Surrogate-model predictions

Crystal; Functional; Remark; Work of separation [J m-2]
Pm-3m ScRh3(110) on I41/amd Sn(100); ML-predicted r2SCAN+rVV10; -; 3.56
cubic Ag (111)/tetragonal Sr2ZnN2 (001); ML-predicted r2SCAN+rVV10; this method failed a lab check: work of separation; 0.83
CeO2 (111)–La (111) interface; ML-predicted r2SCAN+rVV10; this method failed a lab check: a work of adhesion's change between two substrates; 2.55
MgF2 (110)–Cu3Au (111) interface; ML-predicted r2SCAN+rVV10; this method failed a lab check: a work of adhesion's change between two substrates; 0.53
P63mc CdSe(0001)A on I-42d CuPN2(100); ML-predicted r2SCAN+rVV10; -; 1.43
cubic TiRu (110)/rhombohedral CaPdF6 (01-12); ML-predicted r2SCAN+rVV10; this method failed a lab check: work of separation; 4.43
cubic ZrRh3 (110)/orthorhombic KNbO3 (010); ML-predicted r2SCAN+rVV10; this method failed a lab check: work of separation; 1.86
β-silicon nitride-type Si3N4 (10−10)–Sc (0001) interface; ML-predicted r2SCAN+rVV10; this method failed its lab check; 3.1
cubic BAs (110)/tetragonal ZnSnAs2 (110); ML-predicted r2SCAN+rVV10; -; 1.12
hexagonal Ti3Al (0001)/GaSe (0001) [P63/mmc]; ML-predicted r2SCAN+rVV10; this method failed a lab check: work of separation; 1.22
cubic NbRh3 (110)/cubic SrPd2 (100); ML-predicted r2SCAN+rVV10; -; 3.11
hexagonal Sr (10-11)/tetragonal ZrH2 (112); ML-predicted r2SCAN+rVV10; -; 1.39
orthorhombic Ni2Si (100)/cubic ZrO2 (110); ML-predicted r2SCAN+rVV10; this method failed a lab check: work of separation; 1.88
P63/mmc Co(0001) on Pnnm InS(010); ML-predicted r2SCAN+rVV10; this method failed a lab check: work of separation; 2.51
tetragonal MnPt (101)/trigonal Ta2C (10-10); ML-predicted r2SCAN+rVV10; -; 4.49
cubic HoS (100)/cubic HfIr3 (100); ML-predicted r2SCAN+rVV10; -; 3.22
P6/mmm NbAu2(10-10) on Cmcm YGe3(001); ML-predicted r2SCAN+rVV10; -; 3.13
tetragonal Gd2BiO2 (001)/cubic ZrB12 (111); ML-predicted r2SCAN+rVV10; -; 3.88
tetragonal TiAl3 (101)/cubic LaN (100); ML-predicted r2SCAN+rVV10; this method failed a lab check: work of separation; 1.98
cubic NdMg2 (110)/W (110) [Im-3m]; ML-predicted r2SCAN+rVV10; -; 3.13
cubic ZnS (100)/cubic MnSe (100); ML-predicted r2SCAN+rVV10; -; 0.98
monoclinic CoGe (001)/trigonal Zr5Te6 (10-10); ML-predicted r2SCAN+rVV10; -; 2.36
cubic LaSn3 (110)/cubic Pb (111); ML-predicted r2SCAN+rVV10; -; 1.06
orthorhombic PdSe2 (001)/cubic SiGe (110); ML-predicted r2SCAN+rVV10; -; 0.69